Surrogate-model predictions

At the ML-predicted r2SCAN+rVV10 level, Ir₂Si(001) on a GdGaO₃(100) substrate (remark: this method failed a lab check: work of separation) shows a W_sep of 2.43 J/m^2.